ML-DFT (r2SCAN) predicts that AlIn8SiAs9 in P2 has a static dielectric constant of 15.0. ML-DFT (r2SCAN) gives the (01-1) Tl2ZrTa2WO11 surface in P-1 an ionization potential of 6.58 eV. ML-r2SCAN+rVV10 gives the (001) SnPSe3 surface in C2/m an ionization potential of 5.34 eV. ML-DFT (r2SCAN) predicts that Ag on ZnTe(001) has an interfacial energy γ of 0.69 J m-2. ML-r2SCAN+U and HSE06 predicts that SrCaNiWO6 in Pc has an electronic dielectric constant of 4.31. ML-r2SCAN with HSE06 band edges gives an Y2C contact on Si(111) (remark: this method failed a lab check) an electron Schottky barrier of 0.31 eV. ML-r2SCAN with HSE06 band edges gives Li on Zn's site in YZnAsO in P4/nmm (remark: further charges may be stable) an acceptor ionization energy (−/0) of 0.00 eV. ML-r2SCAN+rVV10 predicts that ZnO(11-20) covered by Zn(0001) (remark: this method failed a lab check) has a work of separation of 1.02 J m-2.